Crystal; Space group; System; Functional; Remark; Result
amorphous titanium tantalum silicon oxide (Ta/(Ti+Ta+Si) = 0.44, Si/(Ti+Ta+Si) = 0.09); -; -; ML-r2SCAN+rVV10; a learned potential made the glass; formation energy -3.12 eV/atom
tetragonal Ba6Cu2O23Sr3Zr6; P4/mmm; -; ML-DFT (r2SCAN); without LO-TO splitting; highest zone-center phonon 787 cm⁻¹
ZnP2(001) (P43212) covered by ZrSi2(001) (Cmcm); -; -; ML-r2SCAN+rVV10 with HSE06 band edges; this method failed a lab check; electron barrier 0.90 eV
orthorhombic Ca2LaRh; Cmcm; -; ML-DFT (r2SCAN); -; estimated band gap 0.00 eV
hexagonal Au10B3Pt11Sn6Sr9; P-6; -; ML-DFT (r2SCAN); -; estimated band gap 0.00 eV
Mg5RhPd4; P4/mmm; -; ML-DFT (r2SCAN); -; bulk modulus 108 GPa
film of V(100) (Im-3m) on NiSi(001) (Pnma); -; -; ML-r2SCAN+rVV10; this method failed a lab check; work of separation 4.56 J/m²
Tl on 3C-SiC(110); -; -; ML-r2SCAN with HSE06 band edges; this method failed a lab check; electron barrier 0.64 eV
HfFe2Ni2BPt3; P3m1; (01-11) surface; ML-DFT (r2SCAN); -; surface energy 1.94 J/m²
amorphous niobium bismuth zirconium oxide (Bi/(Nb+Bi+Zr) = 0.37, Zr/(Nb+Bi+Zr) = 0.24); -; -; ML-r2SCAN+rVV10; a learned potential made the glass; Young's modulus 73 GPa
NiPd9As2; P4/mmm; -; ML-DFT (r2SCAN); -; plasma frequency 2.65 eV
Y3Zr3Co5O23; P-1; -; ML-DFT (r2SCAN); -; bulk modulus 137 GPa